ML estimates for materials that may not exist (not calculations):

hexagonal Ba3Sr5 [P6_3/mmc, hexagonal] by ML-DFT-r2SCAN → states at Fermi level 0.76 per eV per atom